At the ML-r2SCAN with HSE06 band edges level, a Si substitutional on C (Si_C) in Sc4C3 (I-43d) (under the most favorable growth conditions for the defect) (remark: further charges may be stable) shows a midgap formation energy of 2.19 eV.

At the ML-r2SCAN with HSE06 band edges level, Sn vacancy in NaAgSn4P6O24 (R3m) (in the growth that favours it most) (remark: further charges may be stable) shows a midgap formation energy of 5.58 eV.

According to ML-r2SCAN with HSE06 band edges, a N substitutional on O (N_O) in Mg3Se2O (Cc) (under the most favorable growth conditions for the defect) (remark: further charges may be stable) has a midgap formation energy of 1.09 eV.

At the ML-r2SCAN with HSE06 band edges level, Ir on La's site in SrLa2Al2O7 (I4/mmm) (in the growth that favours it most) (remark: further charges may be stable) shows a midgap formation energy of 2.87 eV.

According to ML-r2SCAN with HSE06 band edges, a La substitutional on Rb (La_Rb) in RbCu2VS4 (Ama2) (under the most favorable growth conditions for the defect) (remark: further charges may be stable) has a midgap formation energy of 1.41 eV.

At the ML-r2SCAN with HSE06 band edges level, a Si substitutional on Al (Si_Al) in Sb2Al2As2O9 (Pbam) (under the most favorable growth conditions for the defect) (remark: further charges may be stable) shows a midgap formation energy of 0.79 eV.

At the ML model of the study of a defect (r2SCAN+rVV10, against HSE06's band edges) level, an interstitial H atom (H_i) in ordered Al0.5Ga0.5Sb (P-4m2) (remark: further charges may be stable) shows a ΔH_f of the defect at E_F = E_VBM + E_g/2 in its most favorable growth limit of 1.81 eV.

At the ML-r2SCAN with HSE06 band edges level, Lu on Al's site in LuYAl2O6 (P21/m) (in the growth that favours it most) (remark: further charges may be stable) shows a midgap formation energy of 2.01 eV.

According to ML-r2SCAN+rVV10 with HSE06 band edges, a Sn substitutional on In (Sn_In) in Ag2In2Te3S (C2) (under the most favorable growth conditions for the defect) (remark: further charges may be stable) has a midgap formation energy of 0.47 eV.

At the ML-r2SCAN+rVV10 with HSE06 band edges level, an As substitutional on P (As_P) in CdGeSbP (Cc) (under the most favorable growth conditions for the defect) (remark: further charges may be stable) shows a midgap formation energy of 0.02 eV.

At the ML model of the study of a defect (r2SCAN, against HSE06's band edges) level, an interstitial H atom (H_i) in dicalcium silicate (I4/mmm) (remark: further charges may be stable) shows a ΔH_f of the defect at E_F = E_VBM + E_g/2 in its most favorable growth limit of 2.15 eV.

According to ML-r2SCAN with HSE06 band edges, Ra on P's site in Ra2P2S6 (P21/c) (in the growth that favours it most) (remark: further charges may be stable) has a midgap formation energy of 3.26 eV.

According to ML-r2SCAN with HSE06 band edges, an Y substitutional on La (Y_La) in double perovskite lanthanum zinc titanate (under the most favorable growth conditions for the defect) (remark: further charges may be stable) has a midgap formation energy of 0.47 eV.

At the ML-r2SCAN+rVV10 with HSE06 band edges level, Se on Cs's site in CsB3Se5 (P212121) (in the growth that favours it most) (remark: further charges may be stable) shows a midgap formation energy of 1.11 eV.

According to ML-r2SCAN+rVV10 with HSE06 band edges, a F substitutional on Se (F_Se) in Ga2TeSe2 (I41md) (under the most favorable growth conditions for the defect) (remark: further charges may be stable) has a midgap formation energy of 1.58 eV.

At the ML-r2SCAN with HSE06 band edges level, a Sm-for-Sc substitution in ScY3O6 (Ia-3, No. 206) (Δμ at the growth limit of lowest defect ΔHf) (remark: further charges may be stable) shows a midgap formation energy of 0.19 eV.